Surrogate-model predictions for real and hypothetical materials (not calculations)

| Crystal | Space group | Method | Optical reflectivity at photon energies below Eg |
|---|---|---|---|
| SrZnV2O7 | P2_1/c | ML-DFT-r2SCAN | 0.10 |